Predictions of a model fitted to DFT for real and hypothetical materials.

* Pd12PtCu3 in P4/mmm: ML-DFT (r2SCAN) plasma frequency 5.11 eV
* Y6MoWN2 in Pmma: ML-DFT (r2SCAN) electrical resistivity at 300 K 120 micro-ohm cm
* In(101) [I4/mmm] on Rb2O(100) [Fm-3m]: ML-r²SCAN+rVV10 with HSE06 band edges (remark: this method failed a lab check) Schottky barrier Φ_n 2.04 eV
* Cs2SiTe4 in C2/m, (20-1) face: ML-r²SCAN+rVV10 surface energy 0.21 J m⁻²